Machine-learned estimates follow: all values approximate what the named method would give, and none is a calculation or measurement. Some random noise has been added.

Question: For the Pd(001)/RuO₂(101) junction incorporating 11.7 Cl atoms per square nanometre (remark: this method has passed no lab check, and failed one on pairs that react), what is the interfacial work of separation (both surfaces relaxed, impurity retained by the one that binds it more strongly) in ML-predicted r²SCAN+rVV10? Answer: 1.3 J/m^2.
Result for an overlayer of Nb(110) on MgF₂(101) with F at a coverage of 2/3 ML at the buried interface (remark: this method failed a lab check: a work of adhesion's change between two substrates), ML-predicted r²SCAN+rVV10 level, relaxed separation work: about 0.7 J/m^2.
This section concerns the Bi(0001)/NiSi(111) stack with N impurities at 2.6e14 cm⁻² between the layers (remark: not checked against measurements), whose relaxed adhesion energy (work per area to split the interface, minimized over which surface keeps the impurity) in ML-predicted r²SCAN is 0.6 J/m^2.
ML-predicted r²SCAN+rVV10 | an interface holding 13.6 H atoms per square nanometre between Ba(110) and Ta₂C(01-11) (remark: this method has passed no lab check, and failed one on pairs that react) | film-substrate work of separation (including relaxation, with the impurity remaining on the surface where it is more stable) | 2.3 J/m^2
Note on the Au(001)/TaB(101) interface after the addition of C at an areal density of 8.9 nm^-2 (remark: not checked against measurements): work of separation (relaxed separated slabs minus the joined interface, per unit area, with the impurity on its preferred side) with ML-predicted r²SCAN is about 1.71 J/m^2.
At the ML-predicted r²SCAN+rVV10 level, the relaxed separation energy per unit area for the Mo(110)/AlPO₄(10-12) junction incorporating 3/4 ML of H (remark: this method failed a lab check: a work of adhesion's change between two substrates) is about 0.9 J/m^2.
Applied to the interface between Cu(001) and Sb₂O₃(100) containing C at 9.8 atoms per nm² (remark: this method failed a lab check: a work of adhesion's change between two substrates), ML-predicted r²SCAN+rVV10 gives the relaxed work of separation (impurity left on the energetically preferred surface) as 0.25 J/m^2.
The interfacial work of separation (both surfaces relaxed, impurity retained by the one that binds it more strongly) obtained with ML-predicted r²SCAN+rVV10 for Rh(001) on β-gallia-type Ga₂O₃(100) with F at an areal density of 7.1 nm^-2 where the two meet (remark: this method failed a lab check: a work of adhesion's change between two substrates) is about 0.5 J/m^2.
The work of separation obtained with ML-predicted r²SCAN+rVV10 for a layer of TiN(001) on a substrate of V₂C(110) with 3.7e14 N atoms per square centimetre sandwiched between them (remark: this method has passed no lab check, and failed one on pairs that react) is 1.9 J/m^2.
The predicted relaxed work of adhesion for an interface holding 7.7e14 F atoms per square centimetre between Pd(111) and PtCoO₂(01-12) (remark: not checked against measurements), using ML-predicted r²SCAN, is 1.54 J/m^2.
Checked the ML-predicted r²SCAN+rVV10 relaxed interfacial work of separation for Pb(111) bonded to Zr-ended Zr₂SnC(0001) with Cl at 0.43 monolayer coverage in between (remark: this method has passed no lab check, and failed one on pairs that react) and got about 1.2 J/m^2.
